Q: What does ML-DFT (LDA) give for the (001) surface of ZrMoAu [#62]?
A: The γ<sub>surf</sub> is 2.23 J/m².

Task: estimate the ML-r2SCAN+rVV10 result for the (210) surface of Na<sub>2</sub>Ti<sub>4</sub>Al<sub>2</sub>Co<sub>3</sub>Bi<sub>2</sub> [#62].
Answer: γ<sub>surf</sub> 1.12 J/m²

Task: estimate the ML-DFT-PBEsol result for the (121) surface of Nb<sub>3</sub>Si [#86].
Answer: γ<sub>surf</sub> 2.60 J/m²

Q: What does ML-DFT-r2SCAN give for the (113) surface of Ta<sub>3</sub>CrB<sub>5</sub> [#38]?
A: The γ<sub>surf</sub> is 2.88 J/m².

Q: What does ML-DFT-r2SCAN give for the (210) surface of Rb<sub>2</sub>TlAlF<sub>6</sub> [#225]?
A: The γ<sub>surf</sub> is 0.32 J/m².

Q: What does ML-DFT-r2SCAN give for the (221) surface of Be<sub>4</sub>Zn<sub>3</sub>B<sub>15</sub> [#223]?
A: The γ<sub>surf</sub> is 1.26 J/m².

Q: What does ML-DFT-r2SCAN give for the (010) surface of CuPd [#62]?
A: The γ<sub>surf</sub> is 1.67 J/m².

Task: estimate the ML-DFT-r2SCAN result for the (100) surface of Ta<sub>2</sub>CrGa<sub>12</sub>Ge<sub>3</sub> [#123].
Answer: γ<sub>surf</sub> 0.86 J/m²